Machine-learning estimates, not calculations

crystal; functional; remark; ideal work of separation [J m-2]
Cu3Au-type VIr₃(100) grown on tetragonal TiAl(110); ML-estimated r2SCAN+rVV10; -; 5.3
tetragonal TaTe₄(100) grown on tetragonal InGaP₂(100) [zincblende (110)]; ML-estimated r2SCAN+rVV10; this method failed a lab check: work of separation; 0.5
P21/m MoTe2(001) on Fm-3m HfN(100); ML-estimated r2SCAN+rVV10; -; 1.5
orthorhombic Y₃Ge₅(011) grown on cubic TaIr₃(100); ML-estimated r2SCAN+rVV10; -; 4.5
orthorhombic perovskite SrRuO₃(100) grown on TiAl3-type NbGa₃(001); ML-estimated r2SCAN+rVV10; -; 2.5
hexagonal WS₂(0001) grown on β-TeO₃(0001); ML-estimated r2SCAN+rVV10; -; 0.8
β-Co(110) grown on zircon-type CaCrO₄(100); ML-estimated r2SCAN+rVV10; this method failed a lab check: work of separation; 1.8
Pm-3m Ni3Si(100) on P4/nmm TmOI(001); ML-estimated r2SCAN+rVV10; this method failed a lab check: work of separation; 1
Ir(001) on Y2Si2O7(110) (thortveitite structure); ML-estimated r2SCAN+rVV10; this method failed a lab check: a work of adhesion's change between two substrates; 1.4
hexagonal TiB₂(0001) grown on orthorhombic ZnSiN₂(100); ML-estimated r2SCAN+rVV10; this method failed a lab check: work of separation; 4.3
W(110) on a SrMoO₄(112) substrate; ML-estimated r2SCAN+rVV10; this method failed a lab check: a work of adhesion's change between two substrates; 1.2
Li(110) on a Hf-ended SrHfO₃(010) substrate; ML-estimated r2SCAN+rVV10; this method failed a lab check: a work of adhesion's change between two substrates; 1.1
cubic ZrC(100) grown on trigonal SrMg₂Sb₂(0001); ML-estimated r2SCAN+rVV10; this method failed a lab check: work of separation; 1
P63/mmc Mg(10-11) on C2/m Ni3Sn4(100); ML-estimated r2SCAN+rVV10; -; 2.2
cubic NiAl(110) grown on hexagonal PdTe(101̄1); ML-estimated r2SCAN+rVV10; -; 2
hexagonal WN(0001) grown on cubic LuPd(111); ML-estimated r2SCAN+rVV10; -; 5.1